# Approximate values from a learned model (not simulated directly)

We ran ML-r²SCAN+rVV10 on amorphous C66Ta20Zr14 oxide (remark: a learned potential made the glass) and found that its Young modulus is 56 GPa.

When silicon boron hafnium oxide glass (Si0.64B0.24Hf0.12O1.88) is calculated with ML-r²SCAN+rVV10 (remark: a learned potential made the glass), the Young modulus is 56 GPa.

When LaSiON glass (38.4 at.% La, 5.2 at.% Si, 32.7 at.% O and 23.7 at.% N) is calculated with ML-r²SCAN+rVV10 (remark: a learned potential made the glass), the Young modulus is 74 GPa.

When amorphous Fe74B21Ga5 is calculated with ML-r²SCAN (remark: a learned potential made the glass; the modulus is about 15% above a fully relaxed glass's), the Young modulus is 170 GPa.

When Se-Hf-Te glass (27 at.% Hf and 11 at.% Te, balance Se) is calculated with ML-r²SCAN+rVV10 (remark: a learned potential made the glass), the Young modulus is 35.9 GPa.

We ran ML-r²SCAN+rVV10 on (Y0.65Al0.35)2O3 glass (remark: a learned potential made the glass) and found that its Young modulus is 117 GPa.

When BTiSiON glass (19.8 at.% B, 9.5 at.% Ti, 8.8 at.% Si, 53.3 at.% O and 8.7 at.% N) is calculated with ML-r²SCAN+rVV10 (remark: a learned potential made the glass), the Young modulus is 65 GPa.

We ran ML-r²SCAN on Co-Nb glass (13 at.% Nb, balance Co) (remark: a learned potential made the glass; the modulus is about 15% above a fully relaxed glass's) and found that its Young modulus is 160 GPa.

We ran ML-r²SCAN on W-Mo-Ta glass (33 at.% Mo and 7 at.% Ta, balance W) (remark: a learned potential made the glass; the modulus is about 15% above a fully relaxed glass's) and found that its Young modulus is 205 GPa.

When Se-As-Te glass (11 at.% As and 5 at.% Te, balance Se) is calculated with ML-r²SCAN+rVV10 (remark: a learned potential made the glass), the Young modulus is 12.6 GPa.

When amorphous Al41Pb38Sr21 oxide is calculated with ML-r²SCAN+rVV10 (remark: a learned potential made the glass), the Young modulus is 49.9 GPa.

When Si-Y-O glass (cation ratio Si:Y = 86:14) is calculated with ML-r²SCAN+rVV10 (remark: a learned potential made the glass), the Young modulus is 68 GPa.

We ran ML-r²SCAN on amorphous Fe68B25Ni7 (remark: a learned potential made the glass; the modulus is about 15% above a fully relaxed glass's) and found that its Young modulus is 186 GPa.

We ran ML-r²SCAN+rVV10 on C-Sn-Lu glass (34 at.% Sn and 20 at.% Lu, balance C, mass density 2.629 g cm⁻³) (remark: a learned potential made the glass) and found that its Young modulus is 124 GPa.

We ran ML-r²SCAN on B-Nb-P glass (16 at.% Nb and 16 at.% P, balance B) (remark: a learned potential made the glass; the modulus is about 15% above a fully relaxed glass's) and found that its Young modulus is 209 GPa.

We ran ML-r²SCAN+rVV10 on ZrPON glass (33.8 at.% Zr, 1 at.% P, 54.7 at.% O and 10.4 at.% N) (remark: a learned potential made the glass) and found that its Young modulus is 142 GPa.

When Ni-Zr-P glass (41 at.% Zr and 10 at.% P, balance Ni) is calculated with ML-r²SCAN (remark: a learned potential made the glass; the modulus is about 15% above a fully relaxed glass's), the Young modulus is 110 GPa.

We ran ML-r²SCAN+rVV10 on Te-Ge-Se glass (26 at.% Ge and 20 at.% Se, balance Te) (remark: a learned potential made the glass) and found that its Young modulus is 18.7 GPa.

We ran ML-r²SCAN+rVV10 on Cu-H glass (33 at.% H, balance Cu, mass density 2.090 g cm⁻³) (remark: a learned potential made the glass) and found that its Young modulus is 100 GPa.

We ran ML-r²SCAN+rVV10 on Sb-In-S-Si glass (28 at.% In, 12 at.% S and 4 at.% Si, balance Sb) (remark: a learned potential made the glass) and found that its Young modulus is 37.9 GPa.

When amorphous Mg13H67Se20 is calculated with ML-r²SCAN+rVV10 (remark: a learned potential made the glass), the Young modulus is 42.6 GPa.

When Ni-Mg-Ti glass (27 at.% Mg and 8 at.% Ti, balance Ni) is calculated with ML-r²SCAN (remark: a learned potential made the glass; the modulus is about 15% above a fully relaxed glass's), the Young modulus is 95 GPa.

We ran ML-r²SCAN+rVV10 on amorphous B42O21Si37 at 2.100 g/cm³ (remark: a learned potential made the glass) and found that its Young modulus is 109 GPa.

We ran ML-r²SCAN+rVV10 on S-Ag glass (13 at.% Ag, balance S) (remark: a learned potential made the glass) and found that its Young modulus is 17.8 GPa.

We ran ML-r²SCAN+rVV10 on tungsten strontium titanium oxide glass (W0.6Sr0.33Ti0.07O2.27) (remark: a learned potential made the glass) and found that its Young modulus is 40.6 GPa.

When amorphous N72Si11B17 at 2.584 g/cm³ is calculated with ML-r²SCAN+rVV10 (remark: a learned potential made the glass), the Young modulus is 225 GPa.

When Te-W-Ge glass (32 at.% W and 31 at.% Ge, balance Te) is calculated with ML-r²SCAN+rVV10 (remark: a learned potential made the glass), the Young modulus is 55 GPa.

We ran ML-r²SCAN+rVV10 on amorphous As25S69Se6 (remark: a learned potential made the glass) and found that its Young modulus is 12.0 GPa.

We ran ML-r²SCAN on amorphous Ti73Mo20Nb7 (remark: a learned potential made the glass; the modulus is about 15% above a fully relaxed glass's) and found that its Young modulus is 93 GPa.

When Si-Bi-As glass (15 at.% Bi and 8 at.% As, balance Si) is calculated with ML-r²SCAN+rVV10 (remark: a learned potential made the glass), the Young modulus is 73 GPa.

When indium zinc aluminum oxide glass (In0.64Zn0.19Al0.17O1.405) is calculated with ML-r²SCAN+rVV10 (remark: a learned potential made the glass), the Young modulus is 109 GPa.

We ran ML-r²SCAN+rVV10 on amorphous Ti27Te25Ge24Si24 oxide (remark: a learned potential made the glass) and found that its Young modulus is 60 GPa.